ML estimates for materials that may not exist (not calculations)

Crystal  Symmetry  Case  Functional  Remark  Result
As2 B4 Ta2 Zr1  #71  Ta and Zr on each other's sites, charge: 0  ML-r2SCAN  -  formation energy of a pair of neighbouring anti-site defects 0.1 eV
melt-quenched amorphous Ge–Si–Te–Se (29 at.% Ge, 32 at.% Si, 10 at.% Te and 29 at.% Se)  -  -  ML-r²SCAN+D3  a learned potential made the glass  estimated energy gap excluding band tails 1.4 eV
amorphous Si69Fe19Ta8Y4 oxide  -  -  ML-r²SCAN with HSE06's shift  a learned potential made the glass; this method failed a lab check  estimated optical band gap (Tauc) 5.0 eV
ErAs (100) on AlInP2 (100) [zincblende (110)]  -  -  ML-r²SCAN+rVV10  this method failed a lab check  work per unit area to separate the interface into two free surfaces 0.8 J m-2
Ta51Ge15Mo6Rh8  P2/m  (001) surface  ML-r2SCAN  -  work function φ 4.2 eV
Sr3ZnSi2  P21/c  -  ML-r2SCAN  -  estimated VBM–CBM gap 0.5 eV
Nb  -  dilute Ba solute  ML-r2SCAN  -  heat of solution ΔH_sol from the pure element 4.0 eV
melt-quenched amorphous Zr0.68Y0.32Ox  -  -  ML-r2SCAN  a learned potential made the glass  static dielectric constant ε0 22
Hf9Zr3Ir4O4  I4/mcm  (100) surface  ML-r2SCAN  -  work function φ 3.4 eV
Ca4GeP4  P42/nmc  interstitial H  ML-DD-RSH-CAM  further charges may be stable  E(+1/0) - E_VBM 0.9 eV
As2 Ba1 O6  #193  temperature: 300  ML-r2SCAN  -  average lattice thermal conductivity κL at 300 K without isotope scattering (Boltzmann transport equation, r2SCAN) 13 W/(m·K)
BaSnF6 (10-10) covered by Li2S (111)  -  -  ML-r²SCAN+rVV10 with HSE06 band edges  -  VBM of Li2S relative to BaSnF6 5.7 eV
γ′-Fe3PdN  -  -  ML-r2SCAN  -  ρ(300 K) 33 μΩ cm
Ag1 Au1 Ga6  #123  -  ML-r2SCAN  -  bulk modulus B 74 GPa
mohite (Cu2SnS3)  -  -  ML-r2SCAN  without LO-TO splitting  ω_max(Γ) 346 1/cm
melt-quenched amorphous Ti0.43Hf0.3Al0.27Ox  -  -  ML-r2SCAN  a learned potential made the glass  static dielectric constant ε0 19
Be1 Ga2 Pd3  #10  -  ML-r2SCAN  -  estimated VBM–CBM gap 0.0 eV
O24 Sb14 W1  #1  -  an ML model of an optimally tuned hybrid with spin-orbit coupling  -  estimated VBM–CBM gap 4.0 eV
NiAs2/3C-SiC (110) metal-semiconductor junction  -  -  ML-r²SCAN with HSE06 band edges  this method failed a lab check  ΦBn 0.6 eV
O3 Pb2  #14  N_O defect  ML-r²SCAN with HSE06 band edges  further charges may be stable  E(0/−1) - E_VBM 1.0 eV
Ca4ZnGa6Pd3Se17  Ama2  (010) surface, from the bulk band edges  ML-r²SCAN+rVV10  -  ionization potential 5.6 eV
MgBe2N2 (0001) on RbHoSe2 (11-20), coincidence cell 2  -  -  ML-r²SCAN+rVV10  this method failed a lab check  work per unit area to separate the interface into two free surfaces 0.4 J m-2
amorphous Ge82Ti9Zr9 oxide  -  -  ML-r²SCAN+rVV10  a learned potential made the glass  formation energy relative to the pure elements -2.0 eV per atom
Al1 N3 Sr3  #14  Sr_Al defect  ML-HSE06  further charges may be stable  E(0/−1) - E_VBM 0.8 eV